# ML estimates for possibly hypothetical materials (not first-principles results)

Compound	Space group	Functional	Bulk modulus [GPa]
Rh₂LaNaO₆	Pmn2₁	ML-r2SCAN	179
IrEu₃O₇	Cmcm	ML-r2SCAN	140
Sr5As2O2	Ima2	ML-PBEsol	45.4
Ag2In2Bi	P4/mbm	ML-r2SCAN	60
PbTaHfGe	P4mm	ML-r2SCAN	95
Zn₂P₂O₇·2H₂O	P1̄	ML-r2SCAN	43.5
Au₄Ni₅Hf₄	R3m	ML-r2SCAN	173
Cu5Ge5Sb2As3S5	I212121	ML-r2SCAN	70